Calculated results with some random noise added

{"formula": "zircon-type HfSiO4", "case": "P dopant on a Si site next to a B dopant on a Si site", "xc": "approximate HSE06", "E(0/+) - E_VBM [eV]": 0.97}
{"formula": "α-quartz SiO2", "sg": "No. 154", "case": "F interstitial next to an As dopant on a Si site", "xc": "approximate HSE06", "E(0/+) - E_VBM [eV]": 0.02}